Estimates for ideal, clean interfaces

When orthorhombic ScGe2(010) on kesterite Cu2ZnSnS4(001) is calculated with ML-estimated r²SCAN+rVV10 (remark: this method failed a lab check: work of separation), the work of interfacial separation is 2.21 J/m2.

When tetragonal TiH2(101) on orthorhombic ZrGe2(010) is calculated with ML-estimated r²SCAN+rVV10, the work of interfacial separation is 2.5 J/m2.

When P42/nmc Nb4O5(101) on P63/mmc Cd(0001) is calculated with ML-estimated r²SCAN+rVV10, the work of interfacial separation is 1.25 J/m2.

We ran ML-estimated r²SCAN+rVV10 on tetragonal CuAl2(101) on cubic BaO(100) (remark: this method failed a lab check: work of separation) and found that its work of interfacial separation is 1.11 J/m2.

When cubic Nb3Pt(100) on D88 Ti5Si3(10-10) is calculated with ML-estimated r²SCAN+rVV10, the work of interfacial separation is 4.48 J/m2.

We ran ML-estimated r²SCAN+rVV10 on rhombohedral Ti5Al2C3(0001) on cubic SnTe(111) (remark: this method failed a lab check: work of separation) and found that its work of interfacial separation is 2.93 J/m2.

When I41/amd TiO2(101) on P63/mmc GaSe(0001) is calculated with ML-estimated r²SCAN+rVV10, the work of interfacial separation is 0.26 J/m2.

We ran ML-estimated r²SCAN+rVV10 on cubic TiN(100) on trigonal MgAl2C2(10-11) (remark: this method failed a lab check: work of separation) and found that its work of interfacial separation is 1.02 J/m2.

We ran ML-estimated r²SCAN+rVV10 on hexagonal Co(0001) on tetragonal WSi2(110) and found that its work of interfacial separation is 4.43 J/m2.

We ran ML-estimated r²SCAN+rVV10 on rhombohedral Sb(0001) on ε-GaSe(0001) (remark: this method failed a lab check: work of separation) and found that its work of interfacial separation is 0.22 J/m2.

We ran ML-estimated r²SCAN+rVV10 on tetragonal Zr3GeO8(001) on cubic CsPbCl3(100) and found that its work of interfacial separation is 0.37 J/m2.

When bcc Na(110) on orthorhombic CaTi2O4(001) is calculated with ML-estimated r²SCAN+rVV10, the work of interfacial separation is 0.64 J/m2.

When cubic TiNiSn(110) on tetragonal AlInAs2(100) [zincblende (110)] is calculated with ML-estimated r²SCAN+rVV10, the work of interfacial separation is 2.52 J/m2.

We ran ML-estimated r²SCAN+rVV10 on NaCl-type NdS(100) on cubic RuSi(100) (remark: this method failed a lab check: work of separation) and found that its work of interfacial separation is 2.17 J/m2.

We ran ML-estimated r²SCAN+rVV10 on fcc Cu(110) on cubic LaMg2(110) and found that its work of interfacial separation is 2.68 J/m2.

We ran ML-estimated r²SCAN+rVV10 on rhombohedral Ni3S2(01-12) on orthorhombic Au2O3(110) (remark: this method failed a lab check: work of separation) and found that its work of interfacial separation is 3.5 J/m2.

When WC-type ZrTe(10-10) on anti-ThCr2Si2-type La2BiO2(103) is calculated with ML-estimated r²SCAN+rVV10, the work of interfacial separation is 0.71 J/m2.

We ran ML-estimated r²SCAN+rVV10 on zircon-type TbVO4(110) on orthorhombic CaH2(001) and found that its work of interfacial separation is 0.98 J/m2.

We ran ML-estimated r²SCAN+rVV10 on cubic LuS(100) on hexagonal TaB2(10-11) and found that its work of interfacial separation is 1.85 J/m2.

When orthorhombic FeAl3Si2(001) on tetragonal Ni3P(100) is calculated with ML-estimated r²SCAN+rVV10, the work of interfacial separation is 3.94 J/m2.

We ran ML-estimated r²SCAN+rVV10 on I4/mmm Pt2Si(101) on F-43m AlAs(111)B (remark: this method failed a lab check: work of separation) and found that its work of interfacial separation is 2.28 J/m2.

We ran ML-estimated r²SCAN+rVV10 on hexagonal Hf2S(10-12) on cubic KBr(100) (remark: this method failed a lab check: work of separation) and found that its work of interfacial separation is 0.59 J/m2.

When MAX-phase Ti2AlN(0001) on L12 HfIr3(100) is calculated with ML-estimated r²SCAN+rVV10, the work of interfacial separation is 6.57 J/m2.

When orthorhombic BaPd(010) on tetragonal ZrAl3(001) is calculated with ML-estimated r²SCAN+rVV10, the work of interfacial separation is 1.26 J/m2.